According to ML-DFT (r2SCAN), amorphous Bi–Te–Ge–O (20.59 at.% Bi, 15.44 at.% Te, 0.74 at.% Ge and 63.24 at.% O) (remark: a learned potential made the glass) has a static relative permittivity ε_r of 26.0.